{"compound": "orthorhombic CrAu14In (131) surface", "space_group": "Amm2, orthorhombic", "method": "an ML model of the study of adsorption in HSE06 (starting from r²SCAN's structures)", "ΔE_H* (HSE06) [eV]": -0.03}
{"compound": "a-SrO–TiO2–Sc2O3–Bi2O3 (59.3 mol% SrO, 24.4 mol% TiO2, 9.9 mol% Sc2O3, 6.4 mol% Bi2O3)", "method": "ML-r²SCAN+rVV10", "remark": "a learned potential made the glass", "dens. [g cm⁻³]": 4.81}
{"compound": "orthorhombic La2FeCo2 (107) surface", "space_group": "Immm, orthorhombic", "method": "ML-r²SCAN", "work function [eV]": 2.90}
{"compound": "La5Ni2Nb3", "space_group": "Cmcm", "system": "neutral La vacancy, La-rich", "method": "ML-r²SCAN", "ΔEf [eV]": 1.83}